{"formula": "Si₀.₇₉Y₀.₂₁O₀.₈₈₉N₀.₆₇₁ glass", "xc": "ML-DFT (r2SCAN)", "remark": "a learned potential made the glass", "DC dielectric constant": 9}
{"formula": "Bi13 Cr2 O36 Sb2 W2", "sg": "P2₁", "xc": "ML-PBEsol+U", "static dielectric constant κ": 39}
{"formula": "P2 Sr3(001) surface", "sg": "Pnma", "xc": "ML-DFT (r2SCAN)", "VBM depth below vacuum [eV]": 2.7}
{"formula": "Ba1 Cu1 Te3 Y1", "sg": "Cmcm", "case": "vacant Te site", "xc": "ML-r²SCAN with HSE06 band edges", "remark": "further charges may be stable", "(+/0) CTL above the VBM [eV]": 0.8}
{"formula": "ordered Bi₂Te₂.₅Se₀.₅", "sg": "R-3m", "xc": "ML-r²SCAN+rVV10", "me* [m0]": 0.17}
{"formula": "Cs2Zr(IO3)6", "sg": "R-3", "xc": "ML-DFT (r2SCAN)", "static dielectric constant κ": 13}
{"formula": "CaCO3", "sg": "R-3c", "xc": "ML-r²SCAN+U", "heat of formation [eV atom⁻¹]": -2.5}
{"formula": "O10 Sn1 Ti4", "sg": "P-42₁m", "case": "Hf replacing Sn", "xc": "ML-hybrid DFT (HSE06)", "remark": "further charges may be stable", "(+/0) CTL above the VBM [eV]": 0.5}
{"formula": "amorphous Si84La16 oxynitride with 18% N", "xc": "ML-DFT (r2SCAN)", "remark": "a learned potential made the glass", "ΔEf [eV atom⁻¹]": -2.7}
{"formula": "amorphous Ge48S43As9", "xc": "ML-r²SCAN+rVV10", "remark": "a learned potential made the glass", "elastic modulus (E) [GPa]": 37}
{"formula": "ordered AgInTe₁.₅S₀.₅", "sg": "C2", "xc": "ML-r²SCAN+rVV10", "me* [m0]": 0.09}
{"formula": "Ba2MnTe3", "sg": "Pnma", "case": "Mn on Ba's site", "xc": "ML-r²SCAN with HSE06 band edges", "remark": "further charges may be stable", "(0/-) CTL above the VBM [eV]": 1.8}